These calculated values have been blurred a little, so none is exact.

The short answer is that the approximate HSE06 with spin–orbit coupling VBM of In0.125Ga0.875As0.875Sb0.125 relative to GaAs for the junction between In0.125Ga0.875As0.875Sb0.125 and GaAs (substrate: GaAs(001)) is 0.14 eV.
The approximate DFT (r2SCAN) result for the E(2-/-) - E_VBM of Ca substituting for Hf complexed with F substituting for O in monoclinic hafnium oxide (P2_1/c, no. 14) (remark: at or just beyond a band edge in HSE06) is about 5.11 eV.
For reference, the approximate r2SCAN+rVV10 with HSE06 band edges E_c − E_F at the interface for single-layer PdSe2 on a NiSi2(111) electrode (remark: the sheet didn't stay whole; this method failed a lab check: a barrier's change between two contacts, against spectra) is 0.87 eV.
Using approximate DFT (r2SCAN), we find that the energy of an interstitial in GaN away from the interface, relative to the main interface site for the fluorine interstitial at the interface between Al0.25Ga0.75N and the GaN(0001) substrate (areal density 2.85 × 10¹⁴ cm⁻²) is 0.2 eV.
Approximate hybrid DFT (HSE06) | Ge migration by the interstitial mechanism in C (Fd-3m, diamond-cubic, charge +2) | migration barrier in all three dimensions | about 4.57 eV
For substitutional S in diamond (carbon), the approximate hybrid DFT (HSE06) E_CBM - E(0/+) is about 1.9 eV.
With the approximate hybrid DFT (HSE06) functional, the binding energy of the complex for neutral pair from neutral constituents (positive means attraction) for Cl substituting for Se complexed with a vacancy on the Se sublattice in cubic zinc selenide (remark: the host may rearrange around Cl_Se–v_Se(0)) works out to 0.84 eV.
The binding energy of the complex for neutral pair from neutral constituents (positive means attraction) that approximate hybrid DFT (HSE06) assigns to F on O's site next to Zr on Hf's site in HfO2 (Pca21) is about 0.37 eV.
Note that the approximate hybrid DFT (HSE06) relative energy for Ga-site substitution in the fourth In0.5Ga0.5As atomic layer (main interface site = 0) for Cd in place of Al, Ga or In at the interface of In0.5Al0.5As on In0.5Ga0.5As(001) (1.44×10¹⁴ per cm²) is 0.00 eV.
The table lists the approximate DFT (r2SCAN) E_mig within the (0 0 1) plane for Si_i migration in hexagonal lanthanum oxide (4+ charge state) (remark: The lowest form's or the saddle's largest moves, in the smaller cell and then in HSE06, add up to over 0.8 Å, so HSE06's value is less sure) as 2.1 eV.
The approximate DFT (r2SCAN) number for the migration barrier in all three dimensions of vacancy-assisted diffusion of substitutional Ca on B sites in zinc-blende boron arsenide (4- charge state) (remark: The guest and the vacancy have formal charges of one sign, so they may repel, and be kept together only by the definition; The r2SCAN search in 216 sites also met a path whose top is at only about 3.2 eV) is 4.08 eV.
